monoclinic Mg₂InCo₂ [C2/c, no. 15]; ML-DFT-r2SCAN; predicted E_gap 0.00 eV
cubic Li₇YMg₇F₂₄ [P2₁3, no. 198], (110)-oriented surface; ML-DFT-r2SCAN; E_vac − E_VBM 8.25 eV
RbCl(100) on top of CsS(101); ML-r2SCAN+rVV10 with HSE06 band edges; valence band offset (RbCl relative to CsS) -2.86 eV
orthorhombic TaSnBiO₆ [Pna2₁, no. 33]; ML-DFT-HSE06; ε_∞ 4.90
melt-quenched amorphous germanium-antimony-selenium-sulfur (29 at.% Ge, 17 at.% Sb, 24 at.% Se and 30 at.% S); ML-r2SCAN+rVV10 (remark: a learned potential made the glass); formation energy per atom -0.16 eV atom⁻¹
amorphous Ge29Si16Se55; an ML model of a learned potential; mass density ρ_m 3.99 g/cm³
ScHf4N4 [I4/m]; ML-DFT-r2SCAN; modulus of rigidity 139 GPa
BiOBr monolayer in contact with IrO₂(110); ML-r2SCAN+rVV10 with HSE06 band edges (remark: this method failed a lab check); n-type Schottky barrier height 0.07 eV
Al3Cd2Ga3B4O17 [Cm], at 300 K; ML-DFT-r2SCAN; phonon thermal conductivity of the isotopically pure crystal 6.6 W/(m·K)
monoclinic Si₁₅H₁₃FP₂O₃ [P2₁, no. 4]; ML-r2SCAN+rVV10; predicted E_gap 2.57 eV
tetragonal Ca₂AlAsO₆ [P4mm, no. 99]; ML-r2SCAN+U; modulus of rigidity 113 GPa
V2Ru3Ga [P4/mmm]; ML-DFT-r2SCAN; electrical resistivity at 300 K 44.6 μΩ·cm
orthorhombic AgInGeS₄ [Cmcm, no. 63], S-site N (N_S); ML-DFT-HSE06 (remark: further charges may be stable); E(0/−) - E_VBM 0.58 eV
melt-quenched amorphous magnesium-indium-selenium (32 at.% Mg, 20 at.% In and 48 at.% Se); ML-DFT-r2SCAN (remark: a learned potential made the glass); zero-frequency dielectric constant 14.9
cubic CsMnAs [Pn3̄m, no. 224]; ML-r2SCAN+rVV10 and HSE06; ε_∞ 7.25
triclinic MnInF₃ [P1̄, no. 2]; ML-r2SCAN+U+rVV10 and HSE06; total (electronic + ionic) dielectric constant 15.0